formula & symmetry & functional & remark & maximum zone-center phonon frequency (no LO-TO splitting) [cm^-1] \\
\hline
AgCrO$_{4}$ & Pnma & ML-r²SCAN+U & without LO-TO splitting & 954 \\